Estimates for ideal, clean interfaces

crystal & functional & work of separation [J/m²] \\
\hline
zinc-blende BeTe(110)/tetragonal AlInP2(100) [zincblende (110)] stack & ML-estimated r2SCAN+rVV10 & 1.68 \\
tetragonal CuGaTe2(110)/half-Heusler NdPdBi(110) stack & ML-estimated r2SCAN+rVV10 & 1.1 \\